Output of a DFT surrogate for materials that may not exist

- P4/nmm BaHfN2(001) on Ia-3 Tm2O3(110): ML-r2SCAN+rVV10 (remark: this method failed a lab check) work of separation 1.3 J/m2
- monoclinic Ni5Ge3(100) on cubic LaMg(100): ML-r2SCAN+rVV10 (remark: this method failed a lab check) work of separation 3.3 J/m2
- TiSi2(001) (Fddd) on tetragonal BaTe2(100): ML-r2SCAN+rVV10 (remark: this method failed a lab check) work of separation 1.2 J/m2
- rhombohedral TlBiS2(10-11) on cubic C(100), fit 2: ML-r2SCAN+rVV10 (remark: this method failed a lab check) work of separation 1.5 J/m2